A fitted model's guesses (not simulated directly).

Formula  Space group  Case  Functional  Remark  Result
amorphous Sc55Te30Bi12Ba3 oxide  -  -  ML-r²SCAN+rVV10  a learned potential made the glass  dens. 5.13 g/cc
SrTiAsO  P63mc  -  ML-DFT (r2SCAN)  -  shear modulus of elasticity 39.8 GPa
monoclinic F3 O2 Th2  C2/c  -  ML-DFT (r2SCAN)  without LO-TO splitting  maximum zone-center phonon frequency (no LO-TO splitting) 533 cm^-1
I-4 ZnIn2Se4(100) on a Fd-3m Si(100) substrate, fit 4  -  -  ML-r²SCAN+rVV10 with HSE06 band edges  -  VBO (ZnIn2Se4 − Si) -0.65 eV
cubic Ni2 Si1 Ta1 (111)  Fm-3m  -  ML-DFT (r2SCAN)  -  vacuum work function 5.10 eV
triclinic As6 O19 S2 Sn1  P1  -  ML-DFT (r2SCAN)  without LO-TO splitting  maximum zone-center phonon frequency (no LO-TO splitting) 1196 cm^-1
1L Bi2Te3 contacted by Ag(100)  -  -  ML-r²SCAN+rVV10  -  unrelaxed work of adhesion 0.82 J m⁻²
monolayer BiOCl on Rh(110)  -  -  ML-r²SCAN+rVV10 with HSE06 band edges  this method failed a lab check  φBn -0.22 eV
1L MoSSe (Se side down) contacted by V(110)  -  -  ML-r²SCAN+rVV10  -  unrelaxed work of adhesion 1.84 J m⁻²
Pm-3m CoAl(110)/Pnnm CaBr2(010)  -  -  ML-r²SCAN+rVV10 with HSE06 band edges  this method failed a lab check  φBn 2.72 eV
tetragonal Hg2 Sb1 Se4 Y1  I-42m  -  ML-r²SCAN+rVV10  -  formation energy per atom -0.70 eV per atom
β-(AlxGa1−x)2O3 (x = 0.75)/β-(AlxGa1−x)2O3 (x = 0.375) heterostructure, strained to β-Al0.25Ga1.75O3 (010)  -  -  an ML model of a dielectric-dependent hybrid + SOC  this method failed a lab check  CBO (β-Al0.75Ga1.25O3 − β-Al1.5Ga0.5O3) -0.71 eV
orthorhombic Ga1 La3 P4 (100)  Pmn21  from the bulk band edges  ML-hybrid DFT (HSE06)  -  IP 4.08 eV
HfCuSb  Pnma  -  ML-hybrid DFT (HSE06)  -  estimated band gap 0.00 eV
monoclinic ZnAs2  -  germanium substituting for arsenic (GeAs), in the growth that favours it most  ML-r²SCAN with HSE06 band edges  further charges may be stable  E_form (EF at midgap) 0.63 eV
Rh  Fm-3m  dilute W solute  ML-DFT (r2SCAN)  -  enthalpy of dissolution of the solute from its elemental form -1.14 eV
tetragonal Cu1 Ni8 P21 S2 Te7  P4/mmm  -  ML-r²SCAN+rVV10  -  ħω_p 2.26 eV
tetragonal Al2 B3 K5 Se10  P41  -  ML-DFT (r2SCAN)  -  electron effective mass 1.42 mₑ
orthorhombic C8 Nb7 Th8 Zr1 (010)  Amm2  -  ML-DFT (r2SCAN)  -  surface energy per unit area 1.47 J m⁻²
amorphous Ge38As4Ga58  -  -  an ML model of a learned potential  -  dens. 4.83 g/cc
CaAl2TeO6  C2/c  -  ML-DFT (r2SCAN)  -  ε(0) 10.2
tetragonal Ag1 Cu1 Si1 Te4 Zn1  I-4  phosphorus substituting for silicon (PSi)  ML-r²SCAN+rVV10 with HSE06 band edges  further charges may be stable  ε(0/+) − Ev 0.38 eV
K12CrSnSe2O8  Cmmm  -  ML-r²SCAN+U and HSE06  -  ε(0) 8.4
InxAl1−xAs (x = 0.8125)/GaxAl1−xAs (x = 0.9375) heterostructure, strained to In0.962Ga0.038P (001)  -  -  ML-HSE06 + SOC  this method failed a lab check  CBO (Ga0.9375Al0.0625As − In0.8125Al0.1875As) 0.18 eV